# Machine-learning estimates for known or invented materials (not simulated directly)

CaAl2GeN4 (Pbcm)
functional: ML-DFT-r2SCAN
remark: without LO-TO splitting
maximum zone-center phonon frequency (no LO-TO splitting): 887 cm^-1

ordered Cs1.75Na0.25Si0.75Ge0.25F6 (Fm-3m)
functional: an ML model of a calculation of effective masses (r²SCAN on HSE06's structure, without spin-orbit coupling)
avg. mh*: 21.7 m₀

cadmium(II) telluride (F-43m), V_Te migration, ion charge: -2, path: the easiest
functional: ML-r²SCAN+rVV10 on a learned potential's paths
Em: 1.29 eV

Mg2BeSiTe4 (I-4)
functional: ML-r²SCAN+rVV10
G: 15.2 GPa

interface between Au (111) and SrO (110)
functional: ML-r²SCAN+rVV10 with HSE06 band edges
barrier height ΦBn: 2.49 eV

interface between Pt (111) and ZnWO4 (010)
functional: ML-r²SCAN+rVV10 with HSE06 band edges
barrier height ΦBn: 1.29 eV

TiSe2/1L WSi2N4
functional: ML-r²SCAN+rVV10 with HSE06 band edges
remark: this method failed a lab check
barrier height ΦBn: 2.32 eV

CaTa2Sn3O11(010) (P2_12_12_1)
functional: ML-DFT-r2SCAN
surface energy: 0.88 J/m²